According to ML-r²SCAN+rVV10, melt-quenched amorphous Te-Ge-Si (18 at.% Ge and 13 at.% Si, balance Te) (remark: a learned potential made the glass) has a formation energy per atom (E_form) of 0.05 eV atom⁻¹. According to ML-r²SCAN+rVV10, melt-quenched amorphous Te-P-Sb-Ge (26 at.% P, 21 at.% Sb and 8 at.% Ge, balance Te) (remark: a learned potential made the glass) has a formation energy per atom (E_form) of 0.08 eV atom⁻¹. At the ML-r²SCAN level, amorphous Co73Ta17P10 (remark: a learned potential made the glass) shows a formation energy per atom (E_form) of -0.07 eV atom⁻¹. At the ML-r²SCAN+rVV10 level, melt-quenched amorphous tantalum boron hafnium lanthanum oxide (Ta₀.₅₅B₀.₂₂Hf₀.₁₅La₀.₀₈O₂.₁₂₅) (remark: a learned potential made the glass) shows a formation energy per atom (E_form) of -3.08 eV atom⁻¹. At the ML-r²SCAN level, melt-quenched amorphous P-Ba-N-Ta (40 at.% Ba, 4 at.% N and 4 at.% Ta, balance P) (remark: a learned potential made the glass) shows a formation energy per atom (E_form) of -1.01 eV atom⁻¹. At the ML-r²SCAN+rVV10 level, melt-quenched amorphous Hf-Li-O (cation ratio Hf:Li = 96:4) (remark: a learned potential made the glass) shows a formation energy per atom (E_form) of -3.71 eV atom⁻¹. According to ML-r²SCAN+rVV10, melt-quenched amorphous Hf-Ba-O (cation ratio Hf:Ba = 88:12) (remark: a learned potential made the glass) has a formation energy per atom (E_form) of -3.70 eV atom⁻¹. At the ML-r²SCAN+rVV10 level, melt-quenched amorphous Sb-Se-Te (33 at.% Se and 14 at.% Te, balance Sb) (remark: a learned potential made the glass) shows a formation energy per atom (E_form) of -0.06 eV atom⁻¹. According to ML-r²SCAN, amorphous Fe80B11Cu9 (remark: a learned potential made the glass) has a formation energy per atom (E_form) of 0.11 eV atom⁻¹. At the ML-r²SCAN+rVV10 level, melt-quenched amorphous yttrium zirconium titanium oxide (Y₀.₇₁Zr₀.₂₅Ti₀.₀₄O₁.₆₄₅) (remark: a learned potential made the glass) shows a formation energy per atom (E_form) of -3.77 eV atom⁻¹. At the ML-r²SCAN+rVV10 level, amorphous Ge48In41Zn11 oxide (remark: a learned potential made the glass) shows a formation energy per atom (E_form) of -1.75 eV atom⁻¹. According to ML-r²SCAN+rVV10, amorphous Al46Si29Hf15La10 oxynitride with 46% N (remark: a learned potential made the glass) has a formation energy per atom (E_form) of -2.35 eV atom⁻¹.